These calculated values have been blurred a little, so none is exact

## wurtzite GaN (P63mc), Cd on Ga's site next to Mn on Ga's site
approximate hybrid DFT (HSE06) results
binding energy (positive if they attract) (between neutral defects): 1.42 eV

## zinc-blende Si0.5Ge0.5 (F-43m, #216), complex formed by As at the Si position and P at the Ge position, ordered alloy structure
approximate hybrid DFT (HSE06) results
remark: As_Si–P_Ge(+2) can rearrange into a lower defect; As_Si–P_Ge can rearrange into a lower defect
binding energy (positive if they attract) (As_Si(+1) + P_Ge(+1) → As_Si–P_Ge(+2)): -0.88 eV

## 4H-SiC, complex formed by vanadium at the Si position and a C interstitial
approximate hybrid DFT (HSE06) results
binding energy (positive if they attract) (vanadium_Si(0) + C_i(+1) → vanadium_Si–C_i(+1)): 2.18 eV

## bixbyite In2O3 (Ia-3, #206), complex formed by Ga at the In position and a vacancy on the In sublattice
approximate hybrid DFT (HSE06) results
binding energy (positive if they attract) (Ga_In(0) + v_In(-1) → Ga_In–v_In(-1)): 0.46 eV

## HfO2 (Pca21, #29), complex formed by N at the O position and Ti at the Hf position
approximate hybrid DFT (HSE06) results
binding energy (positive if they attract) (N_O(+3) + Ti_Hf(0) → N_O–Ti_Hf(+3)): 1.39 eV

## diamond cubic Si (Fd-3m), interstitial C next to interstitial O
approximate hybrid DFT (HSE06) results
binding energy (positive if they attract) (Fermi level at the conduction band's bottom): 1.34 eV

## fluorite CaF2, complex formed by a vacancy on the Ca sublattice and H in an interstitial position
approximate hybrid DFT (HSE06) results
binding energy (positive if they attract) (v_Ca(-2) + H_i(+1) → v_Ca–H_i(-1)): 2.2 eV

## ZnO, complex formed by Cu at the Zn position and a vacancy on the O sublattice
approximate hybrid DFT (HSE06) results
binding energy (positive if they attract) (Cu_Zn(0) + v_O(0) + e⁻ → Cu_Zn–v_O(-1)): 0.57 eV

## m-ZrO2, complex formed by Cl at the O position and F in an interstitial position
approximate hybrid DFT (HSE06) results
remark: the host may rearrange around F_i(0); F_i can rearrange into a lower defect
binding energy (positive if they attract) (between neutral defects): 4.53 eV

## β-Ga2O3, complex formed by a vacancy on the Ga sublattice and H in an interstitial position
approximate hybrid DFT (HSE06) results
remark: v_Ga–H_i can rearrange into a lower defect; v_Ga can rearrange into a lower defect
binding energy (positive if they attract) (v_Ga(-3) + H_i(+1) → v_Ga–H_i(-2)): 2.11 eV

## sapphire (Al2O3), complex formed by Ga at the Al position and Mg at the Al position
approximate hybrid DFT (HSE06) results
remark: some electrons of Ga_Al–Mg_Al(-3) may be the host's own; some electrons of Ga_Al(-2) may be the host's own
binding energy (positive if they attract) (Ga_Al(-2) + Mg_Al(-1) → Ga_Al–Mg_Al(-3)): -0.31 eV

## alpha-quartz SiO2 (P3221, #154), complex formed by C at the Si position and Hf at the Si position
approximate hybrid DFT (HSE06) results
remark: C_Si–Hf_Si(-2) can rearrange into a lower defect; C_Si–Hf_Si(-2) has rearranged away from the named sites; the host may rearrange around C_Si–Hf_Si(-2); C_Si–Hf_Si can rearrange into a lower defect; some electrons of C_Si(-2) may be the host's own; the host may rearrange around C_Si(-2)
binding energy (positive if they attract) (Fermi level at the conduction band's bottom): 2.53 eV

## AlN, complex formed by Li at the Al position and Zn at the Al position
approximate hybrid DFT (HSE06) results
binding energy (positive if they attract) (between neutral defects): 0.32 eV

## CdTe, complex formed by Ag at the Cd position and As at the Te position
approximate hybrid DFT (HSE06) results
remark: the host may rearrange around Ag_Cd–As_Te(0); the host may rearrange around As_Te(+1)
binding energy (positive if they attract) (Ag_Cd(-1) + As_Te(+1) → Ag_Cd–As_Te(0)): 0.59 eV

## ordered Hf0.5Zr0.5O2 (Pc, #7), complex formed by Ga at the Hf position and Y at the Hf position, ordered alloy structure
approximate hybrid DFT (HSE06) results
binding energy (positive if they attract) (Ga_Hf(0) + Y_Hf(-1) → Ga_Hf–Y_Hf(-1)): 0.13 eV

## Si2N2O (Cmc21), vacancy of N next to a vacancy of Si
approximate hybrid DFT (HSE06) results
remark: v_N–v_Si(-2) can rearrange into a lower defect; v_N–v_Si can rearrange into a lower defect; v_N(0) can rearrange into a lower defect; v_N can rearrange into a lower defect; the host may rearrange around v_Si(-2); v_Si can rearrange into a lower defect
binding energy (positive if they attract) (v_N(0) + v_Si(-2) → v_N–v_Si(-2)): 5.24 eV

## InGaZnO4 (P2/m, #10), complex formed by a vacancy on the In sublattice and H in an interstitial position, ordered alloy structure
approximate hybrid DFT (HSE06) results
binding energy (positive if they attract) (Fermi level at mid-gap): 2.54 eV